* tetragonal Ni2FeO3Cl (space group P4/nmm), (101) surface, from the bulk band edges: ML-r²SCAN+U ionization potential 6.58 eV
* R-3m KBiS2(10-11) on Ia-3 Gd2O3(110): ML-r²SCAN+rVV10 with HSE06 band edges (remark: 4f levels left out) valence offset (film less substrate) 1.28 eV